Surrogate-model predictions

Formula; Symmetry; System; Functional; Result
diamond cubic Si; Fd-3m; Te on Si's site next to interstitial Fe; ML-predicted HSE06; Eb (Te_Si^• + Fe_i^× → (Te_Si-Fe_i)^•, energy released on pairing) 0.31 eV
monoclinic Ga2O3; -; beryllium–oxygen complex (Be_Ga–O_i); ML-HSE06; Eb (Be_Ga^× + O_i^• → (Be_Ga-O_i)^•, energy released on pairing) 1.15 eV
rutile GeO2; P42/mnm; Be on Ge's site next to a vacancy of Ge; surrogate HSE06; Eb (Be_Ge′′ + v_Ge′′′′ → (Be_Ge-v_Ge)′′′′′′, energy released on pairing) -2.17 eV
2H-MoS2; -; calcium–hydrogen complex (Ca_Mo–H_i); ML-HSE06; Eb (EF at midgap, energy released on pairing) 1.4 eV
Ga1 In1 O4 Zn1; P2/m, monoclinic; phosphorus–oxygen complex (P_Ga–O_i), an ordered alloy; estimated HSE06; Eb (P_Ga^•• + O_i′′ → (P_Ga-O_i)^×, energy released on pairing) 2.06 eV
diamond (C); -; potassium–phosphorus complex (KC–PC); ML-estimated HSE06; Eb (EF at the VBM, energy released on pairing) -0.78 eV
rutile SnO2; -; selenium–titanium complex (SeO–TiSn); estimated HSE06; Eb (Se_O^•••• + Ti_Sn^× → (Se_O-Ti_Sn)^••••, energy released on pairing) 1.07 eV
monoclinic HfO2; -; silicon–tungsten complex (SiO–WHf); surrogate HSE06; Eb (EF at the CBM, energy released on pairing) 0.64 eV
α-quartz SiO2; P3_221, trigonal; carbon–fluorine complex (C_i–F_i); surrogate HSE06; Eb (EF at the VBM, energy released on pairing) 1.01 eV
4H-SiC; -; tungsten–chromium complex (W_C–Cr_i); estimated HSE06; Eb (W_C^× + Cr_i′ → (W_C-Cr_i)′, energy released on pairing) 1.2 eV
corundum (Al2O3); -; gallium–lanthanum complex (GaAl–LaAl); surrogate HSE06; Eb (EF at the VBM, energy released on pairing) 0.02 eV
monoclinic ZrO2; -; lithium–copper complex (Li_Zr–Cu_i); surrogate HSE06; Eb (Li_Zr^× + Cu_i^•• → (Li_Zr-Cu_i)^••, energy released on pairing) 1.27 eV
c-In2O3; -; sulfur–sodium complex (S_O–Na_i); estimated HSE06; Eb (S_O^•••• + Na_i^• → (S_O-Na_i)^•••••, energy released on pairing) -1.11 eV
2H-WS2; P6_3/mmc, hexagonal; lithium–nickel complex (Li_i–Ni_i); ML-estimated HSE06; Eb (neutral defects, energy released on pairing) 0.02 eV
β-Si3N4; P63/m; La on Si's site next to Zr on Si's site; surrogate HSE06; Eb (La_Si′ + Zr_Si^× → (La_Si-Zr_Si)′, energy released on pairing) 0.2 eV
Hf1 O4 Si1; I4_1/amd, tetragonal; tantalum–nitrogen complex (Ta_Hf–N_i); estimated HSE06; Eb (EF at the VBM, energy released on pairing) -1.15 eV
HfZrO4; Pc; Re on Hf's site next to Si on Zr's site, an ordered alloy; ML-estimated HSE06; Eb (Re_Hf′′′ + Si_Zr′′ → (Re_Hf-Si_Zr)′′′′′, energy released on pairing) -0.44 eV
zinc-blende InP; F-43m; N on P's site next to Sn on In's site; ML-estimated HSE06; Eb (neutral defects, energy released on pairing) 0 eV
Si2N2O; Cmc21; As on Si's site next to C on N's site; estimated HSE06; Eb (As_Si′ + C_N′ → (As_Si-C_N)′′, energy released on pairing) -0.38 eV
O1 Zn1; -; magnesium–zirconium complex (MgZn–ZrZn); estimated HSE06; Eb (Mg_Zn^× + Zr_Zn^•• → (Mg_Zn-Zr_Zn)^••, energy released on pairing) 0.02 eV
Cd1 Te1; -; carbon–carbon complex (C_Te–C_i); ML-estimated HSE06; Eb (C_Te^× + C_i^•• → (C_Te-C_i)^••, energy released on pairing) 2.06 eV
Ge; -; antimony–chromium complex (Sb_Ge–Cr_i); surrogate HSE06; Eb (EF at the VBM, energy released on pairing) -0.3 eV
wurtzite GaN; P63mc; Y on Ga's site next to a vacancy of N; ML-HSE06; Eb (Y_Ga^× + v_N′ → (Y_Ga-v_N)′, energy released on pairing) 0.94 eV
cubic Y2O3; -; molybdenum–sulfur complex (MoY–SO); ML-predicted HSE06; Eb (Mo_Y^•• + S_O^× → (Mo_Y-S_O)^••, energy released on pairing) 0.82 eV
cubic CeO2; -; complex formed by a W-for-Ce substitution and a Mn-for-Ce substitution; surrogate HSE06; Eb (neutral defects, energy released on pairing) 2.51 eV
zinc-blende ZnS; F-43m; Al on Zn's site next to interstitial O; ML-estimated HSE06; Eb (Al_Zn^• + O_i^× → (Al_Zn-O_i)^•, energy released on pairing) 0.35 eV
Al1 N1; -; oxygen–oxygen complex (ON–ON); ML-estimated HSE06; Eb (neutral defects, energy released on pairing) 1.51 eV